ML-r2SCAN gives Rh3Bi2Mn (space group #63) a bulk modulus of 131 GPa.

ML-r2SCAN predicts that FeGa on top of HfO2 (remark: a learned potential made the glass) has a unrelaxed work of separation of 0.89 J/m².

ML-r2SCAN gives Rh3Pd on top of Al2O3 (remark: a learned potential made the glass; this method failed a lab check) an effective work function of 4.87 eV.

ML-r2SCAN with HSE06 band edges predicts that YIr on GaN(0001) (remark: this method failed a lab check) has an electron barrier of 0.76 eV.

ML-r2SCAN predicts that a (110)-oriented surface of NdZrSb (space group #139) has a surface energy of 1.16 J/m².

ML-r2SCAN+rVV10 predicts that Ca(HSO3)2 (space group #2) has a mean electron mass of 3.4 electron masses.

ML-r2SCAN+rVV10 gives Rb3SmSb2S8 (space group #15) a mean electron mass of 1.02 electron masses.

ML-r2SCAN with HSE06 band edges gives a NbGa3 contact to Ge(110) (remark: this method failed a lab check) an electron barrier of 0.55 eV.